ML-r²SCAN predicts that HfO4Sn (I4_1md, no. 109) has a hole mass of 1.79 m_e.